{"compound": "glassy Ta2O5/ZrO2-doped HfO2 (13 mol% Ta2O5 and 7.9 mol% ZrO2)", "method": "ML-r2SCAN with HSE06's shift", "remark": "a learned potential made the glass; this method failed a lab check", "estimated Tauc optical gap [eV]": 4.97}
{"compound": "amorphous Hf71Zr15Fe14 oxide", "method": "ML-r2SCAN with HSE06's shift", "remark": "a learned potential made the glass; this method failed a lab check", "estimated Tauc optical gap [eV]": 4.56}
{"compound": "Hf0.82Sr0.18OxNy glass (N/(N+O) = 0.41)", "method": "ML-r2SCAN with HSE06's shift", "remark": "a learned potential made the glass; this method failed a lab check", "estimated Tauc optical gap [eV]": 3.42}
{"compound": "Al0.63Si0.37OxNy glass (N/(N+O) = 0.08)", "method": "ML-r2SCAN with HSE06's shift", "remark": "a learned potential made the glass; this method failed a lab check", "estimated Tauc optical gap [eV]": 5.80}
{"compound": "Ge16Sn26Te58 glass", "method": "ML-r2SCAN with HSE06's shift", "remark": "a learned potential made the glass; this method failed a lab check", "estimated Tauc optical gap [eV]": 0.31}
{"compound": "Nb25Sb12Se48Te15 glass", "method": "ML-r2SCAN with HSE06's shift", "remark": "a learned potential made the glass; this method failed a lab check", "estimated Tauc optical gap [eV]": 1.37}
{"compound": "Zr0.48Nb0.4Mg0.12O2.08 glass", "method": "ML-r2SCAN with HSE06's shift", "remark": "a learned potential made the glass; this method failed a lab check", "estimated Tauc optical gap [eV]": 4.40}
{"compound": "Sb17Se62Si16Te5 glass", "method": "ML-r2SCAN with HSE06's shift", "remark": "a learned potential made the glass; this method failed a lab check", "estimated Tauc optical gap [eV]": 1.67}
{"compound": "Ge4Se74Te22 glass", "method": "ML-r2SCAN with HSE06's shift", "remark": "a learned potential made the glass; this method failed a lab check", "estimated Tauc optical gap [eV]": 1.08}
{"compound": "Te0.77Hf0.17W0.06O2.06 glass", "method": "ML-r2SCAN with HSE06's shift", "remark": "a learned potential made the glass; this method failed a lab check", "estimated Tauc optical gap [eV]": 3.63}
{"compound": "Ge62S15Se8Te15 glass", "method": "ML-r2SCAN with HSE06's shift", "remark": "a learned potential made the glass; this method failed a lab check", "estimated Tauc optical gap [eV]": 0.43}
{"compound": "Si0.8Al0.13Sr0.07O1.865 glass", "method": "ML-r2SCAN with HSE06's shift", "remark": "a learned potential made the glass; this method failed a lab check", "estimated Tauc optical gap [eV]": 7.02}
{"compound": "amorphous Si64Co36 oxide", "method": "ML-r2SCAN with HSE06's shift", "remark": "a learned potential made the glass; this method failed a lab check", "estimated Tauc optical gap [eV]": 4.49}
{"compound": "P0.49In0.38Na0.13O1.86 glass", "method": "ML-r2SCAN with HSE06's shift", "remark": "a learned potential made the glass; this method failed a lab check", "estimated Tauc optical gap [eV]": 4.43}
{"compound": "Ge22Sb34Se44 glass", "method": "ML-r2SCAN with HSE06's shift", "remark": "a learned potential made the glass; this method failed a lab check", "estimated Tauc optical gap [eV]": 0.70}
{"compound": "As37Ga8Se18Te37 glass", "method": "ML-r2SCAN with HSE06's shift", "remark": "a learned potential made the glass; this method failed a lab check", "estimated Tauc optical gap [eV]": 0.87}
{"compound": "Nb26P26S48 glass", "method": "ML-r2SCAN with HSE06's shift", "remark": "a learned potential made the glass; this method failed a lab check", "estimated Tauc optical gap [eV]": 1.76}
{"compound": "Ga18Ge9S73 glass", "method": "ML-r2SCAN with HSE06's shift", "remark": "a learned potential made the glass; this method failed a lab check", "estimated Tauc optical gap [eV]": 2.09}
{"compound": "Ta0.73La0.19Al0.08O2.23 glass", "method": "ML-r2SCAN with HSE06's shift", "remark": "a learned potential made the glass; this method failed a lab check", "estimated Tauc optical gap [eV]": 4.82}
{"compound": "Si0.83Y0.17OxNy glass (N/(N+O) = 0.53)", "method": "ML-r2SCAN with HSE06's shift", "remark": "a learned potential made the glass; this method failed a lab check", "estimated Tauc optical gap [eV]": 4.72}
{"compound": "Sb20Se69Sn11 glass", "method": "ML-r2SCAN with HSE06's shift", "remark": "a learned potential made the glass; this method failed a lab check", "estimated Tauc optical gap [eV]": 1.17}
{"compound": "Ge8Pb27S65 glass", "method": "ML-r2SCAN with HSE06's shift", "remark": "a learned potential made the glass; this method failed a lab check", "estimated Tauc optical gap [eV]": 1.64}
{"compound": "amorphous Zr57Ti23Ta20 oxide", "method": "ML-r2SCAN with HSE06's shift", "remark": "a learned potential made the glass; this method failed a lab check", "estimated Tauc optical gap [eV]": 4.41}
{"compound": "Al0.51Si0.26Na0.23O1.4 glass", "method": "ML-r2SCAN with HSE06's shift", "remark": "a learned potential made the glass; this method failed a lab check", "estimated Tauc optical gap [eV]": 5.70}